Machine-learning estimates, not calculations

When face-centered cubic Pb(100)/fcc Cu(111) is calculated with surrogate r2SCAN+rVV10, the W_sep is 1.81 J m-2.
We ran surrogate r2SCAN+rVV10 on Immm V3B4(112) on P63/mmc WSe2(0001) (remark: this method failed a lab check: work of separation) and found that its W_sep is 0.57 J m-2.